Q: What does ML-r²SCAN give for CeCoB4 [Cmmm, No. 65]?
A: The estimated VBM–CBM gap is 0.00 eV.